{"compound": "La5Si3/AlGaAs2 (001) stack", "method": "ML-r2SCAN", "interfacial energy σ [J/m²]": -1.3}
{"compound": "Ti3Cu4/In2AsP (001) stack", "method": "ML-r2SCAN", "interfacial energy σ [J/m²]": -0.6}
{"compound": "PdSi/CdSe (000-1) stack", "method": "ML-r2SCAN", "interfacial energy σ [J/m²]": 0.7}
{"compound": "TiIr3 on ZnSe(110)", "method": "ML-r2SCAN", "interfacial energy σ [J/m²]": 1.1}
{"compound": "VRh/In2AsP (110) stack", "method": "ML-r2SCAN", "interfacial energy σ [J/m²]": 0.3}
{"compound": "PdCu/O-terminated diamond (110) stack", "method": "ML-r2SCAN", "interfacial energy σ [J/m²]": 2.4}
{"compound": "Cd/Ga2AsP (110) stack", "method": "ML-r2SCAN", "interfacial energy σ [J/m²]": 0.7}
{"compound": "ScNiGa2/CdS (0001) stack", "method": "ML-r2SCAN", "interfacial energy σ [J/m²]": -0.7}
{"compound": "RuZn3/GaN (10-10) stack", "method": "ML-r2SCAN", "interfacial energy σ [J/m²]": 1.6}
{"compound": "RhIn/ZnO (0001) stack", "method": "ML-r2SCAN", "interfacial energy σ [J/m²]": 1.3}
{"compound": "Er5Si3/Si (100) stack, with interfacial F", "method": "ML-r2SCAN", "interfacial energy σ [J/m²]": -0.6}
{"compound": "Zr5Te4 on diamond(001)", "method": "ML-r2SCAN", "interfacial energy σ [J/m²]": 3.7}
{"compound": "NiSb2/InGaP2 (110) stack", "method": "ML-r2SCAN", "interfacial energy σ [J/m²]": 0.7}
{"compound": "RuGa on 6H-SiC(000-1)", "method": "ML-r2SCAN", "interfacial energy σ [J/m²]": 1.6}
{"compound": "ScPt/ZnS (001) stack", "method": "ML-r2SCAN", "interfacial energy σ [J/m²]": -0.3}
{"compound": "ErH2/InAlAs2 (001) stack", "method": "ML-r2SCAN", "interfacial energy σ [J/m²]": -0.2}
{"compound": "Zr3Ir/InAlAs2 (001) stack", "method": "ML-r2SCAN", "interfacial energy σ [J/m²]": -0.3}
{"compound": "YIn3/Si (111) stack, with interfacial Mo", "method": "ML-r2SCAN", "interfacial energy σ [J/m²]": 0.6}
{"compound": "ZrW2/Ga2AsP (110) stack", "method": "ML-r2SCAN", "interfacial energy σ [J/m²]": 0.2}
{"compound": "Y5Si3/c-BN (110) stack", "method": "ML-r2SCAN", "interfacial energy σ [J/m²]": 2.7}
{"compound": "Ta3Sb on AlGaN2(0001)", "method": "ML-r2SCAN", "interfacial energy σ [J/m²]": 0.6}
{"compound": "Yb3Ge5/α-Ga2O3 (0001) stack", "method": "ML-r2SCAN", "interfacial energy σ [J/m²]": -2.7}
{"compound": "Au3Cu/Ga2AsP (110) stack", "method": "ML-r2SCAN", "interfacial energy σ [J/m²]": 0.7}
{"compound": "NbIr3/InP (100) stack", "method": "ML-r2SCAN", "interfacial energy σ [J/m²]": 0.9}
{"compound": "Nb3Ge on GaN(000-1)", "method": "ML-r2SCAN", "interfacial energy σ [J/m²]": 0.7}
{"compound": "Ni4B3/Si (110) stack, with interfacial Ag", "method": "ML-r2SCAN", "interfacial energy σ [J/m²]": 0.8}
{"compound": "TiSb2/AlGaN2 (10-10) stack", "method": "ML-r2SCAN", "interfacial energy σ [J/m²]": 0.9}
{"compound": "Sc5Si3/Si (100) stack, with interfacial Ca", "method": "ML-r2SCAN", "interfacial energy σ [J/m²]": 0.7}
{"compound": "Ni3Si/AlGaAs2 (001) stack", "method": "ML-r2SCAN", "interfacial energy σ [J/m²]": 1.3}
{"compound": "OsO2/4H-SiC (000-1) stack", "method": "ML-r2SCAN", "interfacial energy σ [J/m²]": -3.1}
{"compound": "Ta3Sn/Ge (110) stack", "method": "ML-r2SCAN", "interfacial energy σ [J/m²]": 0.7}
{"compound": "HfRh3/InAs (110) stack", "method": "ML-r2SCAN", "interfacial energy σ [J/m²]": 0.6}